A fitted model's guesses for real and hypothetical materials (not simulated directly):

crystal	symmetry	case	functional	remark	result
Tl₅Mn₃La₂₀Li₂S₄₀	Cm, monoclinic	-	ML-HSE	-	estimated bandgap energy 0.81 eV
LiMg2TcN4	P3m1	-	ML-HSE	-	estimated bandgap energy 2.49 eV
tetragonal PbTiO₃ (100) on an Ag₂SiS₃ (001) substrate	-	-	ML-r²SCAN+rVV10	this method failed a lab check	separation work 0.63 J m⁻²
Ca5Au2 on Cd2SeTe(001)	-	-	ML-r²SCAN with HSE06 band edges	this method failed a lab check	Schottky barrier to the conduction band -0.44 eV
Mn5Co6Al	Cmmm	-	ML-r²SCAN	-	Drude plasma energy ħΩ_p 2.81 eV
NaBa2N	R3m	-	ML-r²SCAN	-	bulk elastic modulus 13.8 GPa
Fm-3m Ag(100) on P42/mnm CoGa3(001)	-	-	ML-r²SCAN+rVV10	this method failed a lab check	separation work 2.17 J m⁻²
Ni₂Mg	P6₃/mmc, hexagonal	nickel–magnesium anti-site defect pair, charge: 0	ML-r²SCAN	-	swap energy ΔE_swap for two nearby atoms 1.40 eV